Predictions of a model fitted to DFT for materials that may not exist (not calculations)

formula; theory; interface energy [J/m²]
GdSi on GaN(0001); ML-r²SCAN; 0.55